Approximate values from a learned model for materials that may not exist (not simulated directly):

a Ga0.5Al0.5As/ZnSe0.5S0.5 heterostructure (substrate: GaAs(001)) was studied in ML-HSE06 + spin-orbit coupling (remark: this method failed a lab check), where its valence band lineup (Al0.5Ga0.5As measured from ZnS0.5Se0.5) equals 0.88 eV.
a Ga0.1875In0.8125As/Ga0.375Al0.625Sb heterostructure (substrate: InAs(110)) was studied in ML-HSE06 + spin-orbit coupling (remark: this method failed a lab check), where its valence band lineup (In0.8125Ga0.1875As measured from Al0.625Ga0.375Sb) equals -0.37 eV.